Task: estimate the ML-r2SCAN+rVV10 result for KLi2AsSe4 (I-42m, no. 121).
Answer: bulk modulus 25 GPa

Q: What does ML-r²SCAN give for CaSnTeO6 (P1, no. 1)?
A: The αV/3 at room temperature is 6 10⁻⁶/K.